These calculated values have been blurred a little, so none is exact.

The approximate r²SCAN prediction for the (-1/-2) CTL above the VBM of C on O's site next to N on O's site in α-Al2O3 (R-3c) is 4.2 eV.
The short answer is that the approximate r²SCAN E_seg (relative to bulk In₀.₂₅Ga₀.₇₅As) for substitutional N on the As site at the In₀.₂₅Ga₀.₇₅As/GaAs(001) interface (0.78×10¹⁴ per cm²) is -0.02 eV.
The value we adopt for the approximate r2SCAN (VASP, relaxed) shift in the Schottky barrier for electrons of Ga substituting for Ge in plane 5 (site 3, 1 Ge and 3 Si neighbors) at the a-Ti₀.₅₀(Si,Ge)0.50/Si₀.₅Ge₀.₅ interface, sample 13 is 0.75 eV.
Density functional theory with approximate r²SCAN puts the energy of the highest-lying transition state in which the impurity atom moves for Fe migration by the vacancy mechanism in BAs (F-43m, zinc-blende, on B's site, paired with a vacancy of B, charge -3, unpaired electrons: 1) (remark: If the spin changes on the way, to 3 unpaired electrons, the barrier in r2SCAN could be as low as 2.51 eV; In HSE06 the form with 3 unpaired electrons is 0.38 eV lower, and its own barrier is 2.86 eV; In r2SCAN, in the smaller cell, this record's own spin lies at only 2.30 eV at the highest saddle of the path with 3 unpaired electrons) at 1.8 eV.
